two-layer V2CuO4 was studied in ML-r²SCAN+rVV10 (remark: this method failed a lab check), where its ideal work of separation equals 0.42 J m⁻².
two-layer SrCl2O4 was studied in ML-r²SCAN+rVV10 (remark: this method failed a lab check), where its ideal work of separation equals 0.32 J m⁻².
two-layer MoCdTeO6 was studied in ML-r²SCAN+rVV10 (remark: this method failed a lab check), where its ideal work of separation equals 0.55 J m⁻².
two-layer YS3 was studied in ML-r²SCAN+rVV10 (remark: this method failed a lab check), where its ideal work of separation equals 0.33 J m⁻².
two-layer LiAlP2S6 was studied in ML-r²SCAN+rVV10 (remark: this method failed a lab check), where its ideal work of separation equals 0.23 J m⁻².
two-layer Nb3WTe8 was studied in ML-r²SCAN+rVV10 (remark: this method failed a lab check), where its ideal work of separation equals 0.37 J m⁻².
two-layer AgNH3Br was studied in ML-r²SCAN+rVV10 (remark: this method failed a lab check), where its ideal work of separation equals 0.33 J m⁻².
two-layer CdHCl was studied in ML-r²SCAN+rVV10 (remark: this method failed a lab check), where its ideal work of separation equals 0.25 J m⁻².
two-layer MnHI3 was studied in ML-r²SCAN+rVV10 (remark: this method failed a lab check), where its ideal work of separation equals 0.20 J m⁻².
Within ML-r²SCAN+rVV10, two-layer HfTeS (remark: this method failed a lab check) is found to have an ideal work of separation of 0.28 J m⁻².
two-layer VTe2 was studied in ML-r²SCAN+rVV10 (remark: this method failed a lab check), where its ideal work of separation equals 0.36 J m⁻².
Within ML-r²SCAN+rVV10, two-layer Sb2S2O (remark: this method failed a lab check) is found to have an ideal work of separation of 0.35 J m⁻².
bilayer TaS2Cl2 was studied in ML-r²SCAN+rVV10 (remark: this method failed a lab check), where its ideal work of separation equals 0.23 J m⁻².
Within ML-r²SCAN+rVV10, two-layer Ta2Se3 (remark: this method failed a lab check) is found to have an ideal work of separation of 0.36 J m⁻².
bilayer NiB2Se6 was studied in ML-r²SCAN+rVV10 (remark: this method failed a lab check), where its ideal work of separation equals 0.32 J m⁻².
Within ML-r²SCAN+rVV10, two-layer MnV2Se3 (remark: this method failed a lab check) is found to have an ideal work of separation of 0.36 J m⁻².
two-layer Sr2CoO2Cl2 was studied in ML-r²SCAN+rVV10 (remark: this method failed a lab check), where its ideal work of separation equals 0.37 J m⁻².
two-layer CaMgP2Se6 was studied in ML-r²SCAN+rVV10 (remark: this method failed a lab check), where its ideal work of separation equals 0.22 J m⁻².
bilayer InSiTe3 was studied in ML-r²SCAN+rVV10 (remark: this method failed a lab check), where its ideal work of separation equals 0.26 J m⁻².
two-layer BiBr3 was studied in ML-r²SCAN+rVV10 (remark: this method failed a lab check), where its ideal work of separation equals 0.18 J m⁻².
two-layer SiTe2 was studied in ML-r²SCAN+rVV10 (remark: this method failed a lab check), where its ideal work of separation equals 0.30 J m⁻².
Within ML-r²SCAN+rVV10, bilayer RhOCl (remark: this method failed a lab check) is found to have an ideal work of separation of 0.26 J m⁻².
two-layer LuLi2Te4 was studied in ML-r²SCAN+rVV10 (remark: this method failed a lab check), where its ideal work of separation equals 0.34 J m⁻².
two-layer CdAl2Se4 was studied in ML-r²SCAN+rVV10 (remark: this method failed a lab check), where its ideal work of separation equals 0.26 J m⁻².
Within ML-r²SCAN+rVV10, two-layer PtTiS4 (remark: this method failed a lab check) is found to have an ideal work of separation of 0.33 J m⁻².
Within ML-r²SCAN+rVV10, two-layer Zr2GePS2 (remark: this method failed a lab check) is found to have an ideal work of separation of 0.42 J m⁻².
bilayer VIrTe4 was studied in ML-r²SCAN+rVV10 (remark: this method failed a lab check), where its ideal work of separation equals 0.41 J m⁻².
two-layer Hg(OH)2 was studied in ML-r²SCAN+rVV10 (remark: this method failed a lab check), where its ideal work of separation equals 0.55 J m⁻².
Within ML-r²SCAN+rVV10, two-layer CoAs2Br (remark: this method failed a lab check) is found to have an ideal work of separation of 0.35 J m⁻².
Within ML-r²SCAN+rVV10, bilayer TiTeS (remark: this method failed a lab check) is found to have an ideal work of separation of 0.32 J m⁻².
Within ML-r²SCAN+rVV10, two-layer CoTe (remark: this method failed a lab check) is found to have an ideal work of separation of 0.37 J m⁻².
Within ML-r²SCAN+rVV10, bilayer Ni3Si4O10(OH)2 (remark: this method failed a lab check) is found to have an ideal work of separation of 0.29 J m⁻².